Estimates, from a fitted model

Table. ML-estimated energy gap [electron volts].
InSb2Se4Br0.7Cl0.3 = 1.40
orthorhombic Ba3Sn1.16La1.84Se8 (Pnma, No. 62) = 1.95
RbSiB3O7 = 7.32
Gd2Te0.3S2.7 = 2.24
tetragonal Si0.57Sn0.43O2 (P42/mnm, No. 136) = 5.42
Co(ZnP)3 = 0.88
B2O1.8S1.2 = 5.02
Y2MgIrO6 = 0.93
K3NaGe3Se8 = 2.29
V2Bi6S7O9 = 1.19
In0.3Ga0.24As0.76P0.7 = 1.02
BaS3Si = 4.06
Na4Ca6S14Sn3 = 2.75
AgRhSe2 = 0.52
NaZn2BS4 = 3.67
Ru0.1675Rh0.5025O2 = 0.95
CsCd4In4.94Ga0.06Te12 = 1.41
NaGdP2Se6 = 2.08
Ga2GePbC2O10 = 4.18
Ca2.8Dy0.2Al2H12O12 = 6.43
EuCd0.02Zn1.98Sb2 = 0.45
HoGa3H12 = 5.30
Ba0.97Ca0.03GdAgTe3 = 1.43
tetragonal Ru0.539Os0.011Ag0.4GaTe2 (I-42d, No. 122) = 0.87